crystal	theory	remark	electron barrier from the first layer into the second [eV]
Hg0.0625Mg0.9375S/Si0.9375Sn0.0625 on Si0.75Ge0.25(001)	ML-HSE06 + SOC	this method failed a lab check	-0.3
In0.75Ga0.25As/In0.1875Ga0.8125Sb on InAs(001)	ML-HSE06 + SOC	this method failed a lab check	0.8